Estimates for ideal, clean interfaces

1. AuBr(001) on NaTlO2(10-14): ML-estimated r2SCAN+rVV10 work of separation per unit area 0.24 J/m^2